Estimates for ideal, clean interfaces

| Crystal | Method | Remark | W_sep [J/m2] |
|---|---|---|---|
| NiAl(110)/ZnF2(100) (rutile type) | surrogate r2SCAN+rVV10 | this method has passed no lab check, and failed one on pairs that react | 0.77 |
| CuAu(101) on Mo2N(100) (anti-anatase structure) | surrogate r2SCAN+rVV10 | this method has passed no lab check, and failed one on pairs that react | 2.73 |
| orthorhombic Rh2O3(100) on tetragonal CdSnP2(100) | surrogate r2SCAN+rVV10 | - | 1.39 |
| cubic Laves phase YPt2(110) on cubic Nb3Pt(100) | surrogate r2SCAN+rVV10 | - | 4.1 |
| cubic LiCl(100) on orthorhombic Sr2SnS4(100) | surrogate r2SCAN+rVV10 | - | 0.34 |
| Fm-3m Ir(111) on Pm-3m HoHg(111) | surrogate r2SCAN+rVV10 | - | 3.9 |
| L21 Co2MnGe(100) on face-centered cubic Ni(111) | surrogate r2SCAN+rVV10 | - | 4.45 |
| orthorhombic Ba3P4(010) on orthorhombic AlGaN2(010) [wurtzite (10-10)] | surrogate r2SCAN+rVV10 | - | 1.02 |
| face-centered cubic Pt(100) on ζ-Fe2N-type W2C(101) | surrogate r2SCAN+rVV10 | - | 5.26 |
| cubic PdCu3(110) on hexagonal AuSn(10-11) | surrogate r2SCAN+rVV10 | - | 2.56 |
| cubic Ir(111) on tetragonal BaNb7O9(001) | surrogate r2SCAN+rVV10 | - | 2.04 |
| L21 Co2FeGa(100) on hexagonal Hf(0001) | surrogate r2SCAN+rVV10 | - | 4.86 |
| Pm-3m BaMoO3(110) on Fd-3m ZnGa2O4(110) | surrogate r2SCAN+rVV10 | this method failed a lab check: work of separation | 2.74 |
| monoclinic Nb2Se3(10-1) on hexagonal GaN(10-10) | surrogate r2SCAN+rVV10 | this method failed a lab check: work of separation | 0.56 |
| tetragonal BaNb4O6(001) on orthorhombic La4O4Se3(100) | surrogate r2SCAN+rVV10 | this method failed a lab check: work of separation | 1.3 |
| Im-3 IrP3(100) on I4/mmm Rb2HgO2(001) | surrogate r2SCAN+rVV10 | - | 0.29 |
| hexagonal Pt2Ge(10-10) on tetragonal CaMoO4(101) | surrogate r2SCAN+rVV10 | this method failed a lab check: work of separation | 0.68 |
| orthorhombic NbB(111) on face-centered cubic Pt(111) | surrogate r2SCAN+rVV10 | - | 4.98 |
| full-Heusler Co2FeAl(111) on tetragonal Nb4O5(201) | surrogate r2SCAN+rVV10 | - | 2.9 |
| Fm-3m Cu(111) on I4/mmm Gd2BiO2(001) | surrogate r2SCAN+rVV10 | - | 2.47 |
| hexagonal LaZn5(0001) on rhombohedral NdAlO3(0001) | surrogate r2SCAN+rVV10 | this method failed a lab check: work of separation | 1.28 |
| P-3m1 BaMg2Bi2(0001) on F-43m ZnTe(111)B | surrogate r2SCAN+rVV10 | - | 0.71 |
| orthorhombic Rh2O3(001) on cubic MgTe2(110) | surrogate r2SCAN+rVV10 | - | 2.13 |
| cubic SrHg(100) on cubic LaSb(100) | surrogate r2SCAN+rVV10 | - | 0.98 |